Estimates, from a fitted model

# ML-estimated electron affinity χ [eV]; ML-estimated modulus of rigidity [GPa]; ML-estimated energy gap [eV]; ML-estimated compression modulus [GPa]
Ag0.36Cu1.44Se = 3.93 18.1 1.0 73
Zn1.3Sn0.7N2 (P63mc) = 4.31 73 1.5 140
Sn3Cu6TiBa3Te14 = 4.12 16.5 0.63 33
SrPI5 = 3.24 6.8 2.5 13
SnAlAgSe4 = 4.92 17.1 1.8 33
Zn1.64Sn0.36N2 = 3.93 74 1.5 150
HEu2CI3N2 = 3.07 12.5 2.3 26
CdH4C3SClO3 = 2.86 8.4 4.1 17
SnSb2H5CBr3 (Pm-3m) = 3.87 6.2 2.0 12
Ge0.15O2Si0.85 = 2.88 40.2 7.5 46
SrZn2S3 = 2.82 31.4 3.4 58
Ba3P2 (P42/nmc) = 1.83 16.4 1.1 34
AlSb0.3P0.7 = 4.27 42.3 1.9 79
Cs0.92Na0.08K2Sb = 1.11 7.2 1.0 15
GeH6CBr3N = 3.25 5.2 2.8 11
H18Pb2C3Cl7O9 = 2.93 7.7 4.5 18